A fitted model's guesses for known or invented materials (not calculations)

a Bi$_2$GeO$_5$ (110) (Cmc2$_1$)/CuGaS$_2$ (103) (I-42d) stack was studied in ML-r2SCAN+rVV10 with HSE06 band edges, where its valence band lineup (Bi$_2$GeO$_5$ measured from CuGaS$_2$) equals -2.04 eV. Within ML-r2SCAN+rVV10 with HSE06 band edges, a Na$_2$HgO$_2$ (001) (I4/mmm)/Cu$_2$GeS$_3$ (010) (Cc) stack, fit 2 is found to have a valence band lineup (Na$_2$HgO$_2$ measured from Cu$_2$GeS$_3$) of -0.02 eV. a K$_2$PdCl$_4$ (001) (P4/mmm)/AlInAs$_2$ (100) (P-4m2) [zincblende (110)] stack was studied in ML-r2SCAN+rVV10 with HSE06 band edges, where its valence band lineup (K$_2$PdCl$_4$ measured from AlInAs$_2$) equals -0.74 eV. Pnma SrCaSi(001) on Fm-3m TiO2(111) was studied in ML-r2SCAN+rVV10 with HSE06 band edges, where its valence band lineup (SrCaSi measured from TiO$_2$) equals 2.90 eV. Within ML-r2SCAN+rVV10 with HSE06 band edges, a Bi$_2$Te$_2$Se (0001) (R-3m)/GeO$_2$ (10-11) (P3$_1$21) stack is found to have a valence band lineup (Bi$_2$Te$_2$Se measured from GeO$_2$) of 3.35 eV. Within ML-r2SCAN+rVV10 with HSE06 band edges, a RuSe$_2$ (100) (Pa-3)/SnO$_2$ (100) (P4$_2$/mnm) stack is found to have a valence band lineup (RuSe$_2$ measured from SnO$_2$) of 1.97 eV. Within ML-r2SCAN+rVV10 with HSE06 band edges, a Ca$_3$SnO (110) (Pm-3m)/Cu$_2$ZnSnS$_4$ (001) (I-4) stack is found to have a valence band lineup (Ca$_3$SnO measured from Cu$_2$ZnSnS$_4$) of 1.15 eV. Within ML-r2SCAN+rVV10 with HSE06 band edges, a LiH (100) (Fm-3m)/ZnS (100) (F-43m) stack is found to have a valence band lineup (LiH measured from ZnS) of -0.13 eV. a GaAs (110) (F-43m)/Gd$_3$BiO$_3$ (20-1) (C2/m) stack, fit 2 was studied in ML-r2SCAN+rVV10 with HSE06 band edges (remark: 4f levels left out), where its valence band lineup (GaAs measured from Gd$_3$BiO$_3$) equals -1.22 eV. a ZnF$_2$ (100) (P4$_2$/mnm)/Ga$_2$O$_3$ (100) (C2/m) stack was studied in ML-r2SCAN+rVV10 with HSE06 band edges, where its valence band lineup (ZnF$_2$ measured from Ga$_2$O$_3$) equals -1.34 eV. Within ML-r2SCAN+rVV10 with HSE06 band edges, a BaSnF6(01-12)/YNiBi(100) stack is found to have a valence band lineup (BaSnF$_6$ measured from YNiBi) of -7.03 eV. a KCl (110) (Fm-3m)/ZnGa$_2$S$_4$ (100) (I-4) stack was studied in ML-r2SCAN+rVV10 with HSE06 band edges, where its valence band lineup (KCl measured from ZnGa$_2$S$_4$) equals 0.30 eV. Within ML-r2SCAN+rVV10 with HSE06 band edges, a TiPtSn (110) (F-43m)/K$_3$P (0001) (P6$_3$/mmc) stack is found to have a valence band lineup (TiPtSn measured from K$_3$P) of 0.54 eV. a PbS (100) (Fm-3m)/Cu$_3$VSe$_4$ (110) (P-43m) stack was studied in ML-r2SCAN+rVV10 with HSE06 band edges, where its valence band lineup (PbS measured from Cu$_3$VSe$_4$) equals 0.15 eV. Within ML-r2SCAN+rVV10 with HSE06 band edges, a CdBr$_2$ (0001) (P6$_3$mc) [4H polytype]/BaWO$_4$ (112) (I4$_1$/a) stack is found to have a valence band lineup (CdBr$_2$ measured from BaWO$_4$) of 0.15 eV. a BaSiO$_3$ (001) (P2$_1$2$_1$2$_1$)/SrAl$_4$O$_7$ (100) (C2/c) stack was studied in ML-r2SCAN+rVV10 with HSE06 band edges, where its valence band lineup (BaSiO$_3$ measured from SrAl$_4$O$_7$) equals -0.20 eV. Within ML-r2SCAN+rVV10 with HSE06 band edges, R-3 Zn2SiO4(11-20) on R-3m CaCN2(01-12) is found to have a valence band lineup (Zn$_2$SiO$_4$ measured from CaCN$_2$) of -1.80 eV. a NaInS$_2$ (10-11) (R-3m)/BaO (100) (Fm-3m) stack was studied in ML-r2SCAN+rVV10 with HSE06 band edges, where its valence band lineup (NaInS$_2$ measured from BaO) equals -1.19 eV. Within ML-r2SCAN+rVV10 with HSE06 band edges, a PbTe (100) (Fm-3m)/FeSi (100) (P2$_1$3) stack is found to have a valence band lineup (PbTe measured from FeSi) of 0.21 eV. Within ML-r2SCAN+rVV10 with HSE06 band edges, a Cs$_2$O (0001) (R-3m)/Mg$_3$BN$_3$ (10-10) (P6$_3$/mmc) stack is found to have a valence band lineup (Cs$_2$O measured from Mg$_3$BN$_3$) of 1.77 eV. a Gd$_3$NbO$_7$ (100) (Cmcm)/CsHgF$_3$ (100) (Pm-3m) stack was studied in ML-r2SCAN+rVV10 with HSE06 band edges (remark: 4f levels left out), where its valence band lineup (Gd$_3$NbO$_7$ measured from CsHgF$_3$) equals 0.38 eV. an Ag$_2$O (110) (Pn-3m)/ZnS (10-10) (P6$_3$mc) [4H polytype] stack was studied in ML-r2SCAN+rVV10 with HSE06 band edges, where its valence band lineup (Ag$_2$O measured from ZnS) equals 0.59 eV. a KDyS$_2$ (10-11) (R-3m)/GaN (100) (F-43m) stack was studied in ML-r2SCAN+rVV10 with HSE06 band edges (remark: 4f levels left out), where its valence band lineup (KDyS$_2$ measured from GaN) equals -0.11 eV. Within ML-r2SCAN+rVV10 with HSE06 band edges, a NaF(100)/BaNiO3(11-20) stack, fit 2 is found to have a valence band lineup (NaF measured from BaNiO$_3$) of -2.01 eV.